# Machine-learning estimates for real and hypothetical materials (not first-principles results)

ML-r2SCAN+D3 run on amorphous Ga19As6Te75 (remark: a learned potential made the glass) finished: form. energy = -0.1 eV/atom